A fitted model's guesses (not simulated directly):

Ge20H40PdN6O6 in P-1
functional: ML-r²SCAN+rVV10
hole DOS effective mass: 5.5 m_0

Cu2H9C7N6 in P-1
functional: ML-r²SCAN+rVV10
hole DOS effective mass: 8.5 m_0

Sr2ZnP2 in Cmc21
functional: ML-r²SCAN+rVV10
hole DOS effective mass: 0.69 m_0

MgPaTl3CdSe6 in C2/m
functional: ML-r2SCAN
hole DOS effective mass: 0.80 m_0

CsMgInCl6 in P312
functional: ML-r²SCAN+rVV10
hole DOS effective mass: 19.7 m_0

Rb2SrCd2Se4 in C2/m
functional: ML-r²SCAN+rVV10
hole DOS effective mass: 2.23 m_0

RbAgMo2F10 in I-4
functional: ML-r2SCAN
hole DOS effective mass: 14.1 m_0

Sr3Mg2RhO9 in C2
functional: ML-r²SCAN+U
hole DOS effective mass: 5.7 m_0

Sr2MgWO6 in P21/c
functional: ML-r2SCAN
hole DOS effective mass: 8.1 m_0

RbAlHg2F8 in I422
functional: ML-r2SCAN
hole DOS effective mass: 12.0 m_0

BaFeO2I in C2/m
functional: ML-r²SCAN+U
hole DOS effective mass: 7.6 m_0

AgRbP2S6 in Fdd2
functional: ML-r2SCAN
hole DOS effective mass: 5.1 m_0

Zn2TeSe in I-42d
functional: ML-r²SCAN+rVV10
hole DOS effective mass: 1.17 m_0

SrZn2(BO3)2 in P-3
functional: ML-r²SCAN+rVV10
hole DOS effective mass: 9.1 m_0

La3YbTi4NiO17 in Cmcm
functional: ML-r2SCAN
hole DOS effective mass: 4.1 m_0

C16H8Br4Au2N2O2 in P-1
functional: ML-r²SCAN+rVV10
hole DOS effective mass: 5.3 m_0

CaAl5Sb4Te3P2 in P21/c
functional: ML-r²SCAN+rVV10
hole DOS effective mass: 1.32 m_0

C6Li4N2O7U in C2
functional: ML-r²SCAN+rVV10
hole DOS effective mass: 12.7 m_0

C4H6NiO6 in P21/c
functional: ML-r²SCAN+U
hole DOS effective mass: 8.5 m_0

YHf3ScB2N8 in R3m
functional: ML-r2SCAN
hole DOS effective mass: 1.44 m_0

YBi2MnO6 in P1
functional: ML-r²SCAN+U
hole DOS effective mass: 4.1 m_0

Ba2SrTe3As24S9 in C2/c
functional: ML-r2SCAN
hole DOS effective mass: 2.00 m_0

B10H4N2S2 in P-1
functional: ML-r²SCAN+rVV10
hole DOS effective mass: 3.36 m_0

C6H20I4N2O2Si in P21/c
functional: ML-r²SCAN+rVV10
hole DOS effective mass: 5.2 m_0

KInF4 in C2/c
functional: ML-r2SCAN
hole DOS effective mass: 14.4 m_0

La3Mn3Ni2Se2O16 in P1
functional: ML-r²SCAN+U
hole DOS effective mass: 5.3 m_0

PbSn2S5 in Cmcm
functional: ML-r2SCAN
hole DOS effective mass: 2.08 m_0

MgErTlF6 in P312
functional: ML-r2SCAN
hole DOS effective mass: 2.58 m_0

P8H6N2O in Pna21
functional: ML-r²SCAN+rVV10
hole DOS effective mass: 4.1 m_0

Mg30CdCrO32 in P-1
functional: ML-r²SCAN+U
hole DOS effective mass: 11.6 m_0

Ba3Ra3Cu2Pb2O12 in P21
functional: ML-r2SCAN
hole DOS effective mass: 2.42 m_0

KBaBO3 in C2/m
functional: ML-r²SCAN+rVV10
hole DOS effective mass: 6.4 m_0